Approximate values from a learned model for real and hypothetical materials (not calculations).

cobalt(0001) on top of β-NaFeO2-structured lithium gallate (100) by ML-r²SCAN+rVV10 with HSE06 band edges => electron barrier 1.7 eV
palladium(111) on top of wurtzite-structured gallium nitride (10−10) by ML-r²SCAN+rVV10 with HSE06 band edges => electron barrier 1.8 eV
Pt3Sn(111) on Pb-ended PbTiO3(100) (tetragonal perovskite structure) by ML-r²SCAN+rVV10 with HSE06 band edges => electron barrier 1.8 eV
silver(111) on top of gallium oxide (11−20) (corundum type) by ML-r²SCAN+rVV10 with HSE06 band edges => electron barrier 0.6 eV
AgMg(110) on top of wolframite-structured indium tantalate (−111) by ML-r²SCAN+rVV10 with HSE06 band edges => electron barrier 1.5 eV
gallium(010) on top of hafnium oxide (110) (polar orthorhombic hafnia type) by ML-r²SCAN+rVV10 with HSE06 band edges => electron barrier 2.3 eV
Cu(111) on Ca-ended CaZrO3(010) (orthorhombic perovskite structure) by ML-r²SCAN+rVV10 with HSE06 band edges => electron barrier 2.2 eV
osmium(0001) on top of rock salt-structured sodium fluoride (110) by ML-r²SCAN+rVV10 with HSE06 band edges => electron barrier 3.8 eV
tantalum(110) on top of gallium oxide (010) (β-gallia type) by ML-r²SCAN+rVV10 with HSE06 band edges => electron barrier 0.5 eV
tungsten(110) on top of zirconia(100) (polar orthorhombic hafnia type) by ML-r²SCAN+rVV10 with HSE06 band edges => electron barrier 1.5 eV
antimony(0001) on top of rock salt-structured strontium oxide (001) by ML-r²SCAN+rVV10 with HSE06 band edges => electron barrier 3.5 eV
copper(111) on top of β-YF3-structured yttrium fluoride (010) by ML-r²SCAN+rVV10 with HSE06 band edges => electron barrier 4.0 eV